## monoclinic Li₂Ca₂Ge₅O₁₃ (space group P2/m)
ML-r²SCAN results
ε_elec from r2SCAN: 3.01